Surrogate-model predictions

Task: estimate the ML-r2SCAN+rVV10 result for a film of I41/amd YSi2(103) on P4/mmm NbIr(101).
Answer: work of separation 3.36 J/m²

Q: What does ML-r2SCAN+rVV10 give for a film of Pbam Ru5Si3(010) on Cmcm KCuO2(110) (remark: this method failed a lab check: work of separation)?
A: The work of separation is 1.42 J/m².

Q: What does ML-r2SCAN+rVV10 give for a film of Fd-3m MgCu2(100) on Fm-3m Co(110)?
A: The work of separation is 3.21 J/m².

Q: What does ML-r2SCAN+rVV10 give for a film of P63/mmc Ta2AlC(0001) on P-4m2 CdZnTe2(100) [zincblende (110)] (remark: this method failed a lab check: work of separation)?
A: The work of separation is 2.28 J/m².

Q: What does ML-r2SCAN+rVV10 give for a film of P-4m2 InGaP2(100) [zincblende (110)] on R-3m SrCN2(11-20)?
A: The work of separation is 0.8 J/m².

Q: What does ML-r2SCAN+rVV10 give for a film of P4/mmm MnIr(101) on Pm-3m TiIr3(100)?
A: The work of separation is 5.22 J/m².

Task: estimate the ML-r2SCAN+rVV10 result for a film of P63/mmc Ta3AlC2(0001) on Fm-3m SrSe(100) (remark: this method failed a lab check: work of separation).
Answer: work of separation 1.22 J/m²

Q: What does ML-r2SCAN+rVV10 give for Sc(0001) in contact with Ta-terminated ε-Fe2N-structured Ta2N(0001) (remark: this method has passed no lab check, and failed one on pairs that react)?
A: The work of separation is 3.94 J/m².

Q: What does ML-r2SCAN+rVV10 give for a film of Pm-3m ZrRu(100) on I-43d Cu15Si4(100)?
A: The work of separation is 4.07 J/m².

Task: estimate the ML-r2SCAN+rVV10 result for a film of Pm-3m CoGa(110) on Pnma Sb2Se3(101) (remark: this method failed a lab check: work of separation).
Answer: work of separation 0.64 J/m²

Task: estimate the ML-r2SCAN+rVV10 result for R-3 MnTiO3(0001) on P63/mmc Li3As(10-10).
Answer: work of separation 1.24 J/m²

Q: What does ML-r2SCAN+rVV10 give for a film of Fd-3m LaNi2(100) on P6/mmm YCu5(10-10)?
A: The work of separation is 2.67 J/m².

Q: What does ML-r2SCAN+rVV10 give for a film of Fm-3m Li2S(111) on P-3m1 La2O2Se(0001)?
A: The work of separation is 1.31 J/m².

Task: estimate the ML-r2SCAN+rVV10 result for a film of Fm-3m Pt(100) on Pm-3m YZn(100).
Answer: work of separation 5.24 J/m²

Task: estimate the ML-r2SCAN+rVV10 result for a film of Pm-3m FeRh(111) on R-3m MoB2(10-11).
Answer: work of separation 4.42 J/m²

Q: What does ML-r2SCAN+rVV10 give for P3121 BeF2(10-10) on I41/a BaAu2O4(110)?
A: The work of separation is 1.11 J/m².